Machine-learning estimates, not calculations

Task: estimate the surrogate r2SCAN result for Sb interstitial in the +1 charge state in zircon, ZrSiO4.
Answer: activation energy for migration 0.42 eV

Q: What does ML-predicted r2SCAN give for mobile interstitial As in the 0 charge state in α-quartz SiO2?
A: The migration barrier is 0.74 eV.

Task: estimate the surrogate r2SCAN result for the Ba_Ni-V_Ni pair in NiSi2 in Fm-3m (fluorite-type).
Answer: migration energy 3.64 eV

Q: What does estimated HSE06 give for the Fe_Zn-V_Zn pair in the -1 charge state in ZnO (wurtzite)?
A: The migration enthalpy is 1.23 eV.

Q: What does ML-estimated HSE06 give for lutetium migration by the interstitial mechanism in GaAs in F-43m (zinc-blende, charge +3)?
A: The migration barrier is 1.63 eV.

Q: What does estimated r2SCAN give for the -1 state of Br on interstitial sites in orthorhombic YF3?
A: The rate-limiting migration barrier is 0.85 eV.

Q: What does ML-DFT (r2SCAN) give for diffusion of interstitial vanadium in α-quartz germania in #152 (q=+3)?
A: The migration barrier is 0.87 eV.

Task: estimate the ML-predicted r2SCAN result for Mg_Si–V_Si pair in orthorhombic NiSi.
Answer: migration barrier 1.91 eV

Task: estimate the surrogate r2SCAN result for the Ru_N-V_N pair in TaN in P-6m2 (WC-type).
Answer: diffusion barrier 4.97 eV

Q: What does ML-r2SCAN give for interstitial Mn carrying total charge +2 in TiO2 in P42/mnm (rutile)?
A: The long-range migration barrier is 1.03 eV.

Task: estimate the surrogate HSE06 result for Ru_i with charge +2 in GaP in F-43m (zinc-blende).
Answer: migration barrier 1.49 eV

Q: What does ML-HSE06 give for the +3 state of Ga in interstitial configuration in ZnS in F-43m (zinc-blende)?
A: The hopping barrier for long-range diffusion is 1.44 eV.

Task: estimate the ML-r2SCAN result for the F_O–V_O complex in the +3 charge state in SrTiO3 (tetragonal).
Answer: energy barrier for diffusion (excluding formation) 0.73 eV

Task: estimate the ML-HSE06 result for Cu_i carrying total charge 0 in AlAs (zinc-blende).
Answer: migration barrier 0.42 eV

Task: estimate the ML-r2SCAN result for vacancy-mediated copper diffusion in Al in Fm-3m (fcc, on Al's site, paired with a vacancy of Al).
Answer: energy barrier for diffusion (excluding formation) 0.8 eV

Task: estimate the ML-r2SCAN result for the interstitial Cu atom in charge state +3 in SnO2 in P42/mnm (rutile).
Answer: migration enthalpy 0.52 eV